The numbers that follow are not calculations or measurements: all are machine-learned estimates of what the specified method would give. Some random noise has been added.

For a defect pair of a Zn-on-Ge substitution and a Zr-on-Si substitution in zinc-blende SiGe (atomically ordered alloy), the estimated HSE06 binding energy (positive if they attract) (between neutral defects) is 1.4 eV.
If you need the E_b (neutral pair from neutral constituents, energy cost of separating the pair) for V_Si-Na_Si in zinc-blende SiGe (F-43m, cubic, ordered alloy structure), estimated HSE06 gives about 2.3 eV.
Entry for an extra C atom between lattice sites attached to a complex of one vacancy and four Sn on adjoining lattice sites in diamond-cubic Ge (Fd-3m): estimated HSE06 attachment energy (one extra neutral interstitial joining a neutral cluster, positive if bound) = about 4.01 eV.
Note that the estimated HSE06 interstitial trapping energy for a vacancy whose nearest neighbours include four In in diamond cubic Si with an extra vanadium atom between lattice sites attached (remark: all defects neutral) is 1.7 eV.
The entry for a vacancy with two Si and one B on neighbouring lattice sites in α-Ge records the estimated HSE06 vacancy-dopant cluster binding energy (amount by which the neutral cluster lies below all its isolated neutral parts) as -0.1 eV.
For a system consisting of an As_Si-Nb_i pair in zinc-blende SiGe (F-43m, no. 216, modeled as an ordered alloy), the estimated HSE06 binding energy Eb for neutral defects (> 0 is attractive) is about 0.0 eV.
According to estimated HSE06, the binding energy of the complex (positive if bound) for neutral defects for a Hf–Mo defect pair (Hf_Si–Mo_i) in diamond cubic Si equals 1.6 eV.
At the estimated HSE06 level, the binding energy of the complex (neutral defects, positive if bound) for Te on Si's site next to interstitial Ag in diamond cubic Si (Fd-3m) is -0.22 eV.
The pairing energy for neutral defects (positive if bound) that estimated HSE06 assigns to Au on Ge's site next to Au on Si's site in zinc-blende SiGe (F-43m, an ordered alloy) is 0.6 eV.
The estimated HSE06 value of the binding energy (positive if they attract) (between neutral defects) for the complex formed by substitutional Zn and substitutional Te in Ge is 2.0 eV.
For the total binding energy (fully separated minus clustered, neutral charge states throughout) for a dopant-vacancy complex of composition SAl3V in α-germanium, the estimated HSE06 value is 3.62 eV.
